# A fitted model's guesses for materials that may not exist (not calculations)

Ni2WC8N8 (#140), (101)-oriented surface | an ML model of the study of adsorption in HSE06+D4 (starting from r²SCAN's structures) | HSE06+D4 adsorption energy of hydrogen -1.59 eV
HfN (001)–Pb (001) interface | ML-r²SCAN+rVV10 (remark: this method failed a lab check) | work of separation W_sep 1.39 J/m2
GaSb3O6 (#9) | ML-PBE0 (remark: without LO-TO splitting) | maximum zone-center phonon frequency (no LO-TO splitting) 801 cm-1
LiSmO2 (P63/mmc) | ML-r2SCAN | high-frequency dielectric constant ε∞ 3.66
Li2O (111)–Os (0001) interface | ML-r²SCAN+rVV10 with HSE06 band edges | electron injection barrier 5.40 eV
Mg3ZnSe4 (P-43m), Ir on Zn's site, in the growth that favours it most | ML-r²SCAN+rVV10 with HSE06 band edges (remark: further charges may be stable) | formation energy (EF = Eg/2) 2.13 eV
V8SbAs7O40 (#1), arsenic monovacancy, Δμ at the growth limit of lowest defect ΔHf | ML-r²SCAN with HSE06 band edges (remark: further charges may be stable) | formation energy (EF = Eg/2) 6.04 eV
NpTlRbO4 (#107) | ML-r2SCAN | average electron effective mass 3.7 m_e
Mg3PtO2(BO3)2 (C2/m) | ML-HSE06 | high-frequency dielectric constant ε∞ 3.62
Ru (10-11) [P6_3/mmc]/NaH (100) [Fm-3m] | ML-r²SCAN+rVV10 (remark: this method failed a lab check) | work of separation W_sep 1.33 J/m2
Zr (#229), Al in dilute solid solution | ML-r2SCAN | solution energy E_sol (elemental solute reference) -0.81 eV
PrHg (100) [Pm-3m]/SrBi2Ta2O9 (100) [Cmc2_1] stack | ML-r²SCAN+rVV10 with HSE06 band edges (remark: this method failed a lab check; 4f levels left out) | electron injection barrier 0.58 eV
P63/mmc NbSe2(0001) on Cmce P(010) | ML-r²SCAN+rVV10 (remark: this method failed a lab check) | work of separation W_sep 0.39 J/m2
K4MoO5 (P21/c), temperature: 300 | ML-r2SCAN | average lattice thermal conductivity κL at 300 K without isotope scattering (Boltzmann transport equation, r2SCAN) 0.95 W/mK
Ga-terminated Ti2GaC (0001)–Ni (001) interface | ML-r²SCAN+rVV10 (remark: this method failed a lab check) | work of separation W_sep 4.29 J/m2
VSn3O5 (#99) | ML-PBEsol+U | ε(0) 27.5
Hf4MoIr3 (I4/mmm), neutral Mo vacancy, Mo-rich | ML-r2SCAN | defect formation enthalpy ΔHf 1.74 eV
I4/mmm TiAl3(112) on Pm-3m MgAg(100) | ML-r²SCAN+rVV10 (remark: this method failed a lab check) | work of separation W_sep 2.19 J/m2
amorphous Al2O3 with a NbN overlayer | ML-r2SCAN (remark: a learned potential made the glass; this method failed a lab check) | metal gate effective work function 3.68 eV
Nb3Te in contact with Si (001) | ML-r2SCAN | interfacial energy σ 0.60 J/m2
Ir (#225), Ag in dilute solid solution | ML-r2SCAN | solution energy E_sol (elemental solute reference) 1.61 eV
CrAsSe3 (#62) | ML-HSE06 | estimated bandgap 0.99 eV
amorphous Hf45Al32Mo17Si6 oxide | ML-r²SCAN+rVV10 (remark: a learned potential made the glass) | formation energy -3.24 eV/atom
Cs2Zn3GeP4 (C222) | ML-r²SCAN+rVV10 | E_form -0.43 eV/atom
Sc2FeN (P4mm) | ML-r2SCAN | estimated bandgap 0.00 eV
Sn2IF3 (#20) | ML-r2SCAN | ε(0) 28.0
CoFeTiSi (#216) | ML-r2SCAN | E_form -0.54 eV/atom
Ga3Pt12As (#123), (113)-oriented surface | ML-r2SCAN | surface energy 1.54 J/m2
amorphous HfGeO4–GaN interface | ML-r²SCAN with hybrid band edges (remark: a learned potential made the glass; this method failed a lab check) | electron barrier from the semiconductor into the insulator 1.60 eV
SeAu3In6 (#59) | ML-r2SCAN | shear modulus of elasticity 20.7 GPa
InN–In0.625Al0.375As0.4375P0.5625 heterointerface (substrate: InAs0.375P0.625(001)) | ML-HSE06+SOC (remark: this method failed a lab check) | electron barrier from the first layer into the second layer 0.89 eV
MgKO2 (#11) | ML-r2SCAN | K0 67 GPa